Values estimated by a neural network for known or invented materials (not first-principles results).

I41/amd Mo2N(001) on P21/m TiS3(001) was studied in ML-r²SCAN+rVV10 with HSE06 band edges (remark: this method failed a lab check), where its electron barrier equals 0.19 eV.
a Sn2TaZr4Si(110) slab (space group I4/mcm) was studied in ML-r2SCAN meta-GGA, where its work function equals 4.28 eV.